Estimated by a model fitted to DFT

estimated r²SCAN+rVV10 run on Nb(110)/zircon-type YPO4(100) interface (remark: this method failed a lab check: a work of adhesion's change between two substrates) finished: separation work = 1.2 J/m^2
estimated r²SCAN+rVV10 run on Nb(110)/B-type pentoxide-type Ta2O5(111) interface (remark: this method failed a lab check: a work of adhesion's change between two substrates) finished: separation work = 2.1 J/m^2
estimated r²SCAN+rVV10 run on cubic LaCd(110)/monoclinic LaNbO4(010) interface (remark: this method failed a lab check: work of separation) finished: ideal work of separation (W_sep) = 1 J/m^2
estimated r²SCAN+rVV10 run on rhombohedral CuAlO2(01-12)/cubic Ag3PO4(110) interface finished: ideal work of separation (W_sep) = 1.1 J/m^2
estimated r²SCAN+rVV10 run on rhombohedral Bi(0001)/cubic TlBr(110) interface (remark: this method failed a lab check: work of separation) finished: ideal work of separation (W_sep) = 0.3 J/m^2
estimated r²SCAN+rVV10 run on tetragonal HfO2(001)/rhombohedral SbI3(10-11) interface finished: ideal work of separation (W_sep) = 0.5 J/m^2
estimated r²SCAN+rVV10 run on P4/mbm Hf3Si2(100) on Im-3m Li(111) finished: ideal work of separation (W_sep) = 2.1 J/m^2
estimated r²SCAN+rVV10 run on Hf(0001)/orthorhombic perovskite-type NaTaO3(120) interface (remark: this method failed a lab check: a work of adhesion's change between two substrates) finished: separation work = 2.4 J/m^2
estimated r²SCAN+rVV10 run on cubic ZrB12(100)/HfO2(001) [Pbca] interface (remark: this method failed a lab check: work of separation) finished: ideal work of separation (W_sep) = 2.4 J/m^2
estimated r²SCAN+rVV10 run on Pt(001) on TaN(110) (rock salt structure) (remark: this method has passed no lab check, and failed one on pairs that react) finished: separation work = 4.5 J/m^2
estimated r²SCAN+rVV10 run on cubic YRh2(111)/cubic K2O(111) interface (remark: this method failed a lab check: work of separation) finished: ideal work of separation (W_sep) = 1.6 J/m^2
estimated r²SCAN+rVV10 run on orthorhombic BaSi2O5(100)/cubic Na2O(111) interface finished: ideal work of separation (W_sep) = 0.6 J/m^2
estimated r²SCAN+rVV10 run on cubic Mo3Ga(110)/tetragonal CuInS2(101) interface (remark: this method failed a lab check: work of separation) finished: ideal work of separation (W_sep) = 3 J/m^2
estimated r²SCAN+rVV10 run on Pm-3m ScPt3(100) on Cmcm AgCuS(110) (remark: this method failed a lab check: work of separation) finished: ideal work of separation (W_sep) = 2.3 J/m^2
estimated r²SCAN+rVV10 run on orthorhombic CrB(010)/cubic ScS(100) interface finished: ideal work of separation (W_sep) = 2.4 J/m^2
estimated r²SCAN+rVV10 run on cubic PrMg(100)/trigonal MgO2H2(0001) interface (remark: this method failed a lab check: work of separation) finished: ideal work of separation (W_sep) = 0.7 J/m^2